Surrogate-model predictions

Within estimated HSE06, a single Ag atom replacing Ga immediately neighbouring one Sr atom in place of a host Ga atom in In0.5Ga0.5As, with In and Ga in alternate (001) planes (the real alloy is mostly random) is found to have a binding energy (attraction positive) for Ag_Ga(-1) + Sr_Ga(-1) → Ag_Ga–Sr_Ga(-2) of -0.14 eV.
As_O with a neighbouring V_O carrying total charge +1 in Al2O3 (θ-phase) was studied in ML-estimated r2SCAN, where its migration barrier equals 3.01 eV.
Within ML-HSE06, a complex of Ca in place of one Ga atom and Y at a Ga site in β-Ga2O3 (remark: shallow levels aren't counted) is found to have a ε(0/-1) − E_V of 0.85 eV.
Substitutional La on the Hf site paired with the O interstitial at nearest-neighbour distance in monoclinic HfO2 was studied in estimated HSE06, where its pair binding energy (La_Hf(-1) + O_i(-2) → La_Hf–O_i(-3)) equals 0.17 eV.